Neural-network predictions (not first-principles results).

Calculations on YTa₈Ag₃ (space group #160) with ML-r2SCAN yield a unscreened plasma energy of free electrons of 3.3 eV.
Calculations on substitutional Ge on the Mg site in Mg₂CdZnS₄ (space group #121) (under the most favorable growth conditions for the defect) with ML-r2SCAN with HSE06 band edges (remark: further charges may be stable) yield a formation energy with Fermi level at valence band top (charge -1) of 4.9 eV.
Calculations on Sb2TeO2 (space group R3m) with ML-r2SCAN+rVV10 and r2SCAN yield a hole polaron binding of 42 meV.
With ML-r2SCAN, we obtain for BaMg₂GaGe (space group #69) a magnetic moment of 0.00 μB/atom.